# Surrogate-model predictions for materials that may not exist (not first-principles results)

Calculations on LiPt2Al (P4/mmm) with ML-r²SCAN yield a vibrational free energy at 1000 K of -349 meV atom⁻¹.
With ML-r²SCAN, we obtain for GaZn2CuSe4 (No. 121) a vibrational free energy at 1000 K of -420 meV atom⁻¹.
With ML-r²SCAN, we obtain for ZnIn (No. 123) a vibrational free energy at 1000 K of -564 meV atom⁻¹.
Calculations on Cd2OSe (No. 122) with ML-r²SCAN yield a vibrational free energy at 1000 K of -419 meV atom⁻¹.
Calculations on HgK3Rb3H8 (No. 166) with ML-r²SCAN yield a vibrational free energy at 1000 K of -281 meV atom⁻¹.
Calculations on Ag5Y (No. 191) with ML-r²SCAN yield a vibrational free energy at 1000 K of -513 meV atom⁻¹.
With ML-r²SCAN, we obtain for Pt4Pd8Sc8Y4Ca9 (No. 1) a vibrational free energy at 1000 K of -461 meV atom⁻¹.
With ML-r2SCAN+rVV10, we obtain for InP4Te2 (Pnma) a vibrational free energy at 1000 K of -381 meV atom⁻¹.